Formula & Functional & Valence band offset E$_v$(BN) − E$_v$(InGaAs$_2$) [eV] \\
\hline
P6$_3$/mmc BN(0001)/P$\bar{4}$m2 InGaAs$_2$(001) [zincblende (100)] heterojunction & ML-r2SCAN+rVV10 with HSE06 band edges & -2.5 \\